Estimated by a model fitted to DFT

| compound | theory | remark | result |
|---|---|---|---|
| interface between thallium(0001) and carbon(001) (diamond structure) | ML-estimated r2SCAN+rVV10 | this method failed its lab check | separation work 1.1 J m⁻² |
| P6/mmm YbSi2(11-21) on Fm-3m BaS(100) | ML-estimated r2SCAN+rVV10 | this method failed a lab check: work of separation | ideal work of separation (W_sep) 0.8 J m⁻² |
| interface between cobalt(0001) and titanium disilicide (111) (C49 structure) | ML-estimated r2SCAN+rVV10 | this method has passed no lab check, and failed one on pairs that react | separation work 3.9 J m⁻² |
| R3̄m CuRhO₂(101̄4) on P4₂/mnm titanium dioxide (100) | ML-estimated r2SCAN+rVV10 | - | ideal work of separation (W_sep) 1.9 J m⁻² |
| Fd3̄m LuRh₂(110) on P6₃/mcm pentatitanium trisilicide (101̄1) | ML-estimated r2SCAN+rVV10 | - | ideal work of separation (W_sep) 4.6 J m⁻² |
| Fm3̄m palladium(100) on P4₂/mnm iridium oxide (101) | ML-estimated r2SCAN+rVV10 | - | ideal work of separation (W_sep) 2.6 J m⁻² |
| P-6m2 NbN(10-12) on Pm-3m BaSnO3(100) | ML-estimated r2SCAN+rVV10 | this method failed a lab check: work of separation | ideal work of separation (W_sep) 3.4 J m⁻² |
| Fm3̄m titanium nitride (100) on Pmc2₁ ScAlN₂(110) [wurtzite (10-10)] | ML-estimated r2SCAN+rVV10 | this method failed a lab check: work of separation | ideal work of separation (W_sep) 1.5 J m⁻² |
| Cmcm HfGe2(010) on P63/m Nb3Te4(10-10) | ML-estimated r2SCAN+rVV10 | - | ideal work of separation (W_sep) 1.8 J m⁻² |
| P6₃/mmc gallium selenide (0001) on Cc Cu₂SiSe₃(010) | ML-estimated r2SCAN+rVV10 | - | ideal work of separation (W_sep) 0.2 J m⁻² |
| P6₃/mmc palladium monotelluride (101̄1) on Pnma TlAgTe(100) | ML-estimated r2SCAN+rVV10 | this method failed a lab check: work of separation | ideal work of separation (W_sep) 0.7 J m⁻² |
| I4/m Ti₅Se₄(110) on P4₂/mnm dititanium nitride (111) | ML-estimated r2SCAN+rVV10 | - | ideal work of separation (W_sep) 2.1 J m⁻² |
| Pm-3m YZn(110) on Fd-3m ZnGa2O4(110) | ML-estimated r2SCAN+rVV10 | this method failed a lab check: work of separation | ideal work of separation (W_sep) 2.9 J m⁻² |
| Fddd TiGe2(010) on Pm-3m TiRe(111) | ML-estimated r2SCAN+rVV10 | - | ideal work of separation (W_sep) 4.5 J m⁻² |
| P4/mmm Ba₂Nb₅O₉(001) on Pm3̄m SrMg(111) | ML-estimated r2SCAN+rVV10 | - | ideal work of separation (W_sep) 1.9 J m⁻² |
| R3̄m molybdenum diboride (101̄4) on I4/mcm Ir₃Si(110) | ML-estimated r2SCAN+rVV10 | - | ideal work of separation (W_sep) 4.8 J m⁻² |
| P6₃/mcm Hf₅Al₃N(101̄0) on P6₃mc gallium nitride (112̄0) | ML-estimated r2SCAN+rVV10 | this method failed a lab check: work of separation | ideal work of separation (W_sep) 2.6 J m⁻² |
| I41/amd Sn(100) on P63/mmc V2AlC(0001) | ML-estimated r2SCAN+rVV10 | - | ideal work of separation (W_sep) 3.3 J m⁻² |
| Fm3̄m rhodium(110) on C2/m tantalum diantimonide (001) | ML-estimated r2SCAN+rVV10 | - | ideal work of separation (W_sep) 4.9 J m⁻² |
| P6₃/mmc titanium(101̄0) on Fm3̄m sodium chloride (100) | ML-estimated r2SCAN+rVV10 | this method failed a lab check: work of separation | ideal work of separation (W_sep) 0.7 J m⁻² |
| Fm3̄m lanthanum monosulfide (100) on I4/mmm tungsten disilicide (101) | ML-estimated r2SCAN+rVV10 | - | ideal work of separation (W_sep) 2 J m⁻² |
| P3̄1c Ti₃O(101̄0) on I4₁/amd tin(101) | ML-estimated r2SCAN+rVV10 | - | ideal work of separation (W_sep) 2.8 J m⁻² |
| Immm Nb3B4(001) on Pmc21 ScAlN2(010) [wurtzite (10-10)] | ML-estimated r2SCAN+rVV10 | this method failed a lab check: work of separation | ideal work of separation (W_sep) 2.5 J m⁻² |
| Fm3̄m strontium polonide (100) on Pa3̄ SrN₂O₆(100) | ML-estimated r2SCAN+rVV10 | - | ideal work of separation (W_sep) 0.4 J m⁻² |
| Fm3̄m niobium carbide (100) on P3̄m1 platinum disulfide (0001) | ML-estimated r2SCAN+rVV10 | this method failed a lab check: work of separation | ideal work of separation (W_sep) 1 J m⁻² |
| Fd-3m C(110) on Fm-3m MnS(100) | ML-estimated r2SCAN+rVV10 | - | ideal work of separation (W_sep) 1.5 J m⁻² |
| Pnma hafnium monosilicide (110) on I4/mmm strontium peroxide (001) | ML-estimated r2SCAN+rVV10 | this method failed a lab check: work of separation | ideal work of separation (W_sep) 3.2 J m⁻² |
| P6₃/mmc titanium(101̄1) on P6/mmm LaCu₂(101̄1) | ML-estimated r2SCAN+rVV10 | - | ideal work of separation (W_sep) 2.9 J m⁻² |
| Pnma antimony trisulfide (100) on P4/nmm bismuth oxyfluoride (001) | ML-estimated r2SCAN+rVV10 | - | ideal work of separation (W_sep) 0.3 J m⁻² |
| interface between rhodium(111) and boron nitride (110) (zinc blende structure) | ML-estimated r2SCAN+rVV10 | this method failed its lab check | separation work 2.1 J m⁻² |
| C2/c Cu₆Sn₅(001) on Pm3̄m ZrIr₃(100) | ML-estimated r2SCAN+rVV10 | - | ideal work of separation (W_sep) 4 J m⁻² |
| Pm3̄m Ti₃InN(110) on P2₁/m hafnium trisulfide (001) | ML-estimated r2SCAN+rVV10 | this method failed a lab check: work of separation | ideal work of separation (W_sep) 3.8 J m⁻² |